Furthermore, NdGdO3 exhibits an ML-estimated compression modulus of 150 GPa.
Furthermore, LiYC2N3.96B0.04 exhibits an ML-estimated compression modulus of 90 GPa.
Furthermore, VFeF6 exhibits an ML-estimated compression modulus of 16 GPa.